# Predictions of a model fitted to DFT for possibly hypothetical materials (not simulated directly)

Er(SH)3 (P63/m, No. 176) was studied in ML-DFT-r2SCAN, where its highest polar LO phonon frequency equals 2955 1/cm.